All results below come from a machine-learned surrogate that estimates what the named method would give; none is a calculation or measurement. Some random noise has been added.

The ML-r2SCAN+rVV10 prediction for the relaxed interfacial work of separation of Pt(111) on rutile-type RuO2(100) with 0.20 ML of H where the two meet (remark: this method has passed no lab check, and failed one on pairs that react) is 1.51 J/m2.
We consider the Pt(001)/monoclinic tungsten trioxide-type WO3(010) boundary decorated with F at an areal density of 9.0 nm^-2 (remark: this method failed a lab check: a work of adhesion's change between two substrates), for which the ML-r2SCAN+rVV10 relaxed work of separation is 0.92 J/m².
The table lists the ML-r2SCAN+rVV10 impurity-modified work of separation for the Cu(111)/N-ended tungsten carbide-type TaN(0001) boundary decorated with N at a coverage of 2/3 ML (remark: this method has passed no lab check, and failed one on pairs that react) as 0.4 J/m².
Checked the ML-r2SCAN relaxed interfacial work of separation for Ru(0001) bonded to SrO(001) (rock salt structure) with Cr at 0.60 monolayer coverage in between (remark: not checked against measurements) and got 1.8 J/m2.
Within ML-r2SCAN+rVV10, the relaxed interfacial work of separation for the Ir(001)/β-gallia-type Al2O3(100) junction incorporating 6.1e14 atoms/cm² of N (remark: this method failed a lab check: a work of adhesion's change between two substrates) comes to 1.03 J/m².
Going by ML-r2SCAN+rVV10, the film-substrate work of separation (including relaxation, with the impurity remaining on the surface where it is more stable) for the Li(110)/ζ-Fe2N-type Mo2C(111) interface with H at a dose of 4.1e14 cm^-2 (remark: this method has passed no lab check, and failed one on pairs that react) should be 2.2 J/m2.
ML-r2SCAN puts the interfacial work of separation (both surfaces relaxed, impurity retained by the one that binds it more strongly) for NiAl(110) on VSi-ended A15-type V3Si(001) with 9.2 P atoms per square nanometre between them (remark: not checked against measurements) at 1.36 J/m2.
With the ML-r2SCAN functional, the relaxed adhesion energy (work per area to split the interface, minimized over which surface keeps the impurity) for a layer of Fe(110) on a substrate of BaO-ended cubic perovskite-type BaTiO3(001) with P at an areal density of 12.6 nm^-2 sandwiched between them (remark: not checked against measurements) works out to 0.9 J/m2.
Method: ML-r2SCAN+rVV10; property: relaxed separation energy per unit area; structure: the interface between TiAl(101) and BeAl2O4(101) (olivine structure) containing 6.2e14 atoms/cm² of C (remark: this method failed a lab check: a work of adhesion's change between two substrates); value: 1.9 J/m².
The work of separation (relaxed separated slabs minus the joined interface, per unit area, with the impurity on its preferred side) obtained with ML-r2SCAN+rVV10 for In(101) bonded to HfSi(111) (FeB structure) with Cl at 0.20 monolayer coverage in between (remark: this method has passed no lab check, and failed one on pairs that react) is about 1.0 J/m².
The ML-r2SCAN+rVV10 separation energy per unit area (after relaxation, impurity kept on the side that minimizes the energy) for Pt(111) on PbF2(111) (fluorite structure) with a sheet density of 5.0e14 S atoms per cm² where the two meet (remark: this method failed a lab check: a work of adhesion's change between two substrates) is 0.4 J/m2.
The ML-r2SCAN+rVV10 data give the work of adhesion (energy per area to part the interface into relaxed surfaces, leaving the impurity where the energy is lower) for the Co(0001)/N-ended MoN(11-20) (δ-MoN structure) junction incorporating a sheet density of 9.9e14 O atoms per cm² (remark: this method has passed no lab check, and failed one on pairs that react) as 0.6 J/m2.
As for the Pt(111)/WO3(010) (monoclinic tungsten trioxide structure) interface after the addition of a sheet density of 1.1e15 C atoms per cm² (remark: this method failed a lab check: a work of adhesion's change between two substrates), the work of separation (relaxed separated slabs minus the joined interface, per unit area, with the impurity on its preferred side) with ML-r2SCAN+rVV10 comes out at 0.8 J/m².
For reference, the ML-r2SCAN+rVV10 work of separation for Rh(111) on ThO2(111) (fluorite structure) with O at a dose of 9.2e14 cm^-2 where the two meet (remark: this method failed a lab check: a work of adhesion's change between two substrates) is 1.05 J/m².
For Ag(111) bonded to Ta-ended TaN(0001) (tungsten carbide structure) with N at a coverage of 0.86 ML in between (remark: this method has passed no lab check, and failed one on pairs that react), the separation energy per unit area (after relaxation, impurity kept on the side that minimizes the energy) at the ML-r2SCAN+rVV10 level of theory is about 0.7 J/m².
Modelling the Cu(001)/rock salt-type ZrC(110) stack with C at a dose of 1.4e15 cm^-2 between the layers (remark: not checked against measurements) with ML-r2SCAN, one finds that the relaxed work of adhesion is 1.5 J/m2.
